Hf$_{3}$InCN (P$\bar{3}$m1) / ML-r2SCAN / abs. cross section per particle volume (small sphere in water, 400–700 nm): 15.9 μm²/μm³
Y$_{2}$PbAt$_{2}$ (R$\bar{3}$m) / ML-r2SCAN with spin–orbit coupling / r2SCAN gap with SOC: 0.05 eV
Ag$_{2}$PdPt$_{9}$ (P4/mmm) / ML-r2SCAN / elastic modulus c$_{33}$: 292 GPa
NaLuBr$_{4}$ (Pbcn) / ML-r2SCAN+rVV10 and r2SCAN / IR intensity of the most intense mode: 137 km/mol
Tl$_{3}$In$_{2}$SbWO$_{9}$ (P$\bar{1}$) / ML-r2SCAN+rVV10 / estimated minimum direct band gap: 1.96 eV
KNaHgSe2 (P2/c) / ML-r2SCAN+rVV10 / cohesive energy of the solid: 2.58 eV atom⁻¹
SrCoGaAl (R3m) / ML-r2SCAN / abs. cross section per particle volume (small sphere in water, 400–700 nm): 26.4 μm²/μm³
FeTc$_{3}$Bi$_{2}$Pd$_{18}$ (C2/m) / ML-r2SCAN / α$_{s}$ (opaque sample): 32.8 %
Ba15Na2Hf6N20 (C2/c) / ML-r2SCAN / CB1–CB2 separation: 0.07 eV
Ba2MoIr3P4 (P-4m2) / ML-r2SCAN / interband ε$_{2}$ at 0.5 eV: 29.6
Y$_{5}$FeAg$_{2}$ (Pbam) / ML-r2SCAN / mean phonon frequency: 111 cm⁻¹
CaMn$_{8}$In$_{3}$ (R3m) / ML-r2SCAN / α$_{s}$ (opaque sample): 42.1 %
Zn$_{2}$PtO$_{3}$ (Cc), evaluated at temperature T = 300 K / ML-r2SCAN+U / median phonon scattering time for heat-carrying modes: 22.2 ps
strontium tin oxide (I4/mcm), substitutional Sb on the Sn site, at the chemical potential limit most favorable to the defect / ML-r2SCAN with HSE06 band edges (remark: further charges may be stable) / formation energy (charge 0, Fermi level at VBM): 0.43 eV
Cu4AgHf3 (I4/mmm) / ML-r2SCAN / interband ε$_{2}$ at 2 eV: 16.3
La$_{10}$Mg$_{15}$Cu$_{5}$Ag$_{8}$Pt$_{12}$ (P$\bar{3}$m1) / ML-r2SCAN / product of resistivity and electron mean free path along the most favourable axis: 17.8 ×10⁻¹⁶ Ω m²